tetragonal Lu₂Ni₂Ga (space group P4/mmm)
functional: ML-r²SCAN
interband ε2 (3 eV): 11.4

monoclinic Sc₄CrP₂Se (space group P2/m)
functional: ML-r²SCAN
interband ε2 (3 eV): 10.7

monoclinic CaLaY₂Sb₄ (space group P2/m)
functional: ML-r²SCAN+rVV10
interband ε2 (3 eV): 7.43

orthorhombic SrMgCa₂Ge (space group Imm2)
functional: ML-r²SCAN
interband ε2 (3 eV): 7.23

hexagonal Sr₂Fe₂Ni₅As₄Pt₄ (space group P-6)
functional: ML-r²SCAN
interband ε2 (3 eV): 11.3

tetragonal Ba₂Fe₃AgSi₄ (space group P-4m2)
functional: ML-r²SCAN
interband ε2 (3 eV): 10.3

tetragonal TaNb₅Sn₂ (space group P-4m2)
functional: ML-r²SCAN
interband ε2 (3 eV): 19.6

cubic Zr₃Zn (space group Pm-3m)
functional: ML-r²SCAN
interband ε2 (3 eV): 14.2

tetragonal SrLaRu₂Ge₂ (space group P4mm)
functional: ML-r²SCAN
interband ε2 (3 eV): 11.7

monoclinic YTiSiTe₂Pt₄ (space group Pm)
functional: ML-r²SCAN
interband ε2 (3 eV): 16.1

monoclinic MgSc₃NbIr₄ (space group C2/m)
functional: ML-r²SCAN
interband ε2 (3 eV): 15.4

orthorhombic Pd₂AgCu₃ (space group Fddd)
functional: ML-r²SCAN
interband ε2 (3 eV): 9.3

Hf6B3OPa2 (space group C2/m)
functional: ML-r²SCAN
interband ε2 (3 eV): 13.5

hexagonal Hf₃RhGe₃Sn₂ (space group P-62m)
functional: ML-r²SCAN
interband ε2 (3 eV): 19.1

monoclinic Mo₃Fe₃GeP₂ (space group C2/m)
functional: ML-r²SCAN
interband ε2 (3 eV): 19.3

CdLu4Se5 (space group I4/m)
functional: ML-r²SCAN
interband ε2 (3 eV): 1.92

rhombohedral Ca₂Y₂Ga₃Ag₇Sn₄Pd (space group R3m)
functional: ML-r²SCAN
interband ε2 (3 eV): 11.9

monoclinic Ba₂Au₂Zn₃ (space group C2/m)
functional: ML-r²SCAN
interband ε2 (3 eV): 7.50

trigonal AlTiNS₂ (space group P-3m1)
functional: ML-r²SCAN
interband ε2 (3 eV): 5.87

orthorhombic Ti₆NiZn₅ (space group Immm)
functional: ML-r²SCAN
interband ε2 (3 eV): 14.0

cubic YNbFe₄ (space group F-43m)
functional: ML-r²SCAN
interband ε2 (3 eV): 16.2

Sn2NbP (space group Cmcm)
functional: ML-r²SCAN
interband ε2 (3 eV): 22.1

tetragonal Ba₃Si₆Ge₂Pt₈C (space group I4/mmm)
functional: ML-r²SCAN
interband ε2 (3 eV): 9.5

trigonal Ti₄GaCo₂CuRh (space group P3m1)
functional: ML-r²SCAN
interband ε2 (3 eV): 22.4

monoclinic V₄Nb (space group C2/m)
functional: ML-r²SCAN
interband ε2 (3 eV): 21.2

tetragonal Ti₂MoNi (space group P4/mmm)
functional: ML-r²SCAN
interband ε2 (3 eV): 20.3

tetragonal BaAuIn₂Si (space group I4mm)
functional: ML-r²SCAN
interband ε2 (3 eV): 15.6

Ga5RhMg4 (space group P4/mmm)
functional: ML-r²SCAN
interband ε2 (3 eV): 14.0

hexagonal NbTeSi (space group P6₃/mmc)
functional: ML-r²SCAN
interband ε2 (3 eV): 13.4

hexagonal CaZrPt₂As₂ (space group P6₃/mmc)
functional: ML-r²SCAN
interband ε2 (3 eV): 11.8

tetragonal Ba₂AgAu₄Ge₃ (space group P-4m2)
functional: ML-r²SCAN
interband ε2 (3 eV): 8.8

Ba4Dy4ScTe5Se3 (space group P-4)
functional: ML-r²SCAN+rVV10
interband ε2 (3 eV): 2.55